Formula	Symmetry	Case	Functional	Remark	Result
rhombohedral GeTe(112̄0) covered by WS₂(0001)	-	-	ML-r2SCAN+rVV10 with HSE06 band edges	-	valence offset (film less substrate) -0.7 eV
V₂SnCaO₈	I4̄m2, no. 119	vanadium-on-Sn antisite	ML-HSE06	further charges may be stable	transition level above valence band (+1/0) 1.6 eV
Si₀.₅₃Al₀.₄₇O₀.₇₂₃N₀.₆₉₅ glass	-	-	ML-r²SCAN	a learned potential made the glass	static dielectric constant 8
interface between Ti₂N and Si(100), with Ir segregated at the interface	-	-	ML-r2SCAN with HSE06 band edges	this method failed a lab check	electron barrier 0.5 eV
film of Pt(100) on Te₄O₉(0001)	-	-	ML-r2SCAN+rVV10 with HSE06 band edges	this method failed a lab check	electron barrier 1.0 eV
yttrium orthoferrite	Pnma, no. 62	Te_Y, growth conditions giving the lowest defect formation energy	ML-r2SCAN with HSE06 band edges	further charges may be stable	formation energy with Fermi level in mid gap 1.2 eV
PaB	Cmcm, no. 63	(131) surface	ML-r2SCAN+rVV10	-	surface energy 2.0 J/m2
Ru₂ZrSc₂	Cmmm, no. 65	-	ML-r²SCAN	-	predicted band gap 0.0 eV
HfCuO₃	P1̄, no. 2	(001) surface	ML-RPBE	-	adsorption energy of N by RPBE 2.7 eV
Cs2CeNp2Te6	C2/m	-	ML-r2SCAN+rVV10	-	formation energy -1.4 eV/atom
Si₀.₆₁Ba₀.₃₁Al₀.₀₈O₁.₃₂₆N₀.₂₁₆ glass	-	-	ML-r2SCAN+rVV10	a learned potential made the glass	formation energy -2.9 eV/atom
MgAsP	I2₁2₁2₁, no. 24	-	ML-HSE06 with spin-orbit coupling where it matters, averaged at 300 K, over all directions	-	mean hole mass in HSE06 0.7 mₑ
Ra₄AsBr₄	C2/m, no. 12	-	ML-HSE06	-	predicted band gap 0.0 eV
Zn₂SrRaO₂Se₂	P3, no. 143	evaluated at temperature T = 300 K	ML-r²SCAN	-	isotopically pure lattice thermal conductivity 2.6 W/(m K)
C11H7NO6	P-1	(001) surface, from the bulk band edges	ML-HSE06	-	ionization energy 6.8 eV
scandium iodate	R3̄c, no. 167	-	ML-HSE06	-	electronic permittivity 3.6